- (112) NaMnAs surface [P4/nmm, tetragonal], from the bulk band edges: ML-r²SCAN ionization potential (IP) 3.8 eV
- (10-1) Cs₆Be₈O₁₁ surface [P-1, triclinic], from the bulk band edges: ML-HSE ionization potential (IP) 3.7 eV
- (100) Ba₅Ta₂O₁₀ surface [Cmc2₁, orthorhombic], from the bulk band edges: ML-r2SCAN+U ionization potential (IP) 3.5 eV
- Al8SbAs7 [F-43m], (210) surface, from the bulk band edges: ML-r2SCAN+rVV10 ionization potential (IP) 5.5 eV
- (102) BaPbF₄ surface [P4/mmm, tetragonal], from the bulk band edges: ML-HSE ionization potential (IP) 7.1 eV
- (111) TeMn₂P₁₂ surface [C2/c, monoclinic], from the bulk band edges: ML-r²SCAN ionization potential (IP) 5.2 eV
- (101) Cu₃Ga₂O₈ surface [P2₁/c, monoclinic], from the bulk band edges: ML-r2SCAN+U ionization potential (IP) 7.2 eV
- scandium arsenide (ScAs) [P6₃mc, hexagonal], (11-20) surface plane, from the bulk band edges: ML-HSE ionization potential (IP) 4.9 eV